Estimates, from a fitted model

For each compound: ML-estimated lattice parameter a [Angstrom]; ML-estimated Debye temperature [kelvin]; ML-estimated volume per atom [Å³]
hexagonal B1.42Co1.58Sn [P6_3/mmc, no. 194] 4.15, 470, 11.52
tetragonal Cu4LaSi8 [I4/mmm, no. 139] 7.5, 480, 15.55
tetragonal Sr6Si5Cu3 [P4_2mc, no. 105] 6.8, 310, 25.4
rhombohedral LiGdS2 [R-3m, no. 166] 4.05, 300, 20.9
tetragonal PrNiAsO [P4/nmm, no. 129] 4.05, 280, 16.87
cubic Cu0.94Co0.06MnSb [F-43m, no. 216] 6.5, 260, 18.80
trigonal K2CdN2 [P-3m1, no. 164] 4.67, 240, 21.7
cubic Fe0.99Cu0.01 [Fm-3m, no. 225] 3.70, 470, 11.78